# Machine-learning estimates for materials that may not exist (not simulated directly)

Formula; Symmetry; Method; Bare plasma frequency ωpl [eV]
Al2Ir3PdSi4; P1; ML-r2SCAN; 3.3
Sr5Ti4Zn5W3; P2/m; ML-r2SCAN; 2.3